Machine-learning estimates for materials that may not exist:

According to ML-HSE06 hybrid DFT, the H interstitial in Au2 O11 S4 (space group #15) (remark: further charges may be stable) has a charge-state transition level (0/+1) referenced to the VBM of 1.74 eV.

According to ML-HSE06 hybrid DFT, Li vacancy in Li2SrGeSe4 (space group I-42m) (remark: further charges may be stable) has a charge-state transition level (0/+1) referenced to the VBM of 0.16 eV.

According to ML-r²SCAN with HSE06 band edges, F substituting for S in S3 Si1 Zn1 (space group #15) (remark: further charges may be stable) has a charge-state transition level (0/+1) referenced to the VBM of 2.40 eV.

At the ML-HSE06 hybrid DFT level, N substituting for C in Al2 C1 S1 (space group #115) (remark: further charges may be stable) shows a charge-state transition level (0/+1) referenced to the VBM of 1.10 eV.

At the ML-HSE06 hybrid DFT level, a S-site vacancy in Na2 S1 (space group #225) (remark: further charges may be stable) shows a charge-state transition level (0/+1) referenced to the VBM of 2.57 eV.

At the ML-r²SCAN+rVV10 with HSE06 band edges level, an As-site vacancy in As4 Ba5 (space group #64) (remark: further charges may be stable) shows a charge-state transition level (0/+1) referenced to the VBM of 0.95 eV.

According to ML-HSE06 hybrid DFT, Sb substituting for Ge in As1 Cd1 Ge1 P1 (space group #9) (remark: further charges may be stable) has a charge-state transition level (0/+1) referenced to the VBM of 1.06 eV.

At the ML-r²SCAN with HSE06 band edges level, an O-site vacancy in Ca1 O4 Si1 Sr1 (space group #11) (remark: further charges may be stable) shows a charge-state transition level (0/+1) referenced to the VBM of 3.31 eV.

According to ML-r²SCAN with HSE06 band edges, C substituting for O in F1 O4 Y3 (space group #63) (remark: further charges may be stable) has a charge-state transition level (0/+1) referenced to the VBM of 3.09 eV.

According to ML-HSE06 hybrid DFT, In on the Ag site in Ag2 In2 S1 Se3 (space group #5) (remark: further charges may be stable) has a charge-state transition level (0/+1) referenced to the VBM of 1.12 eV.

According to ML-HSE06 hybrid DFT, F on O's site in V2O3(SeO4)2 (space group C2/c) (remark: further charges may be stable) has a charge-state transition level (0/+1) referenced to the VBM of 2.02 eV.

At the ML-DD-RSH-CAM level, Ga on the P site in Ga1 Na3 P2 (space group #14) (remark: further charges may be stable) shows a charge-state transition level (0/+1) referenced to the VBM of 0.56 eV.

At the ML-HSE06 hybrid DFT level, Si substituting for Al in Al1 La1 O6 Sc1 Y1 (space group #4) (remark: further charges may be stable) shows a charge-state transition level (0/+1) referenced to the VBM of 5.49 eV.

At the ML-r²SCAN with HSE06 band edges level, Cl substituting for Se in Hg1 Mg1 Se2 (space group #122) (remark: further charges may be stable) shows a charge-state transition level (0/+1) referenced to the VBM of 1.64 eV.

At the ML-DD-RSH-CAM level, S on the Ge site in Ba1 Ge7 Pt9 S21 Se3 (space group #2) (remark: further charges may be stable) shows a charge-state transition level (0/+1) referenced to the VBM of 0.79 eV.

According to ML-r²SCAN with HSE06 band edges, a substitutional N dopant in Si (space group #194) (remark: further charges may be stable) has a charge-state transition level (0/+1) referenced to the VBM of 0.24 eV.

According to ML-HSE06 hybrid DFT, an O-site vacancy in Ca2 La1 Nb1 O6 (space group #146) (remark: further charges may be stable) has a charge-state transition level (0/+1) referenced to the VBM of 4.27 eV.

At the ML-HSE06 hybrid DFT level, a N interstitial in As2 Ba3 Ca3 N2 (space group #61) (remark: further charges may be stable) shows a charge-state transition level (0/+1) referenced to the VBM of 0.71 eV.

According to ML-r²SCAN with HSE06 band edges, Ca substituting for O in Ge1 O4 Sr2 (space group #70) (remark: further charges may be stable) has a charge-state transition level (0/+1) referenced to the VBM of 3.48 eV.

According to ML-r²SCAN with HSE06 band edges, a Sn-site vacancy in O4 Sn1 Ti1 (space group #88) (remark: further charges may be stable) has a charge-state transition level (0/+1) referenced to the VBM of 1.59 eV.

According to ML-r²SCAN with HSE06 band edges, a Sr interstitial in Be2 N2 Sr1 (space group #140) (remark: further charges may be stable) has a charge-state transition level (0/+1) referenced to the VBM of 2.99 eV.

At the ML-r²SCAN with HSE06 band edges level, P substituting for Si in As4 Be2 Si1 Sn1 (space group #82) (remark: further charges may be stable) shows a charge-state transition level (0/+1) referenced to the VBM of 1.08 eV.

At the ML-HSE06 hybrid DFT level, a Mg interstitial in Hg1 Mg2 S3 (space group #9) (remark: further charges may be stable) shows a charge-state transition level (0/+1) referenced to the VBM of 2.58 eV.

At the ML-HSE06 hybrid DFT level, Si substituting for vanadium in Mg1 O6 V2 (space group #60) (remark: further charges may be stable) shows a charge-state transition level (0/+1) referenced to the VBM of 0.90 eV.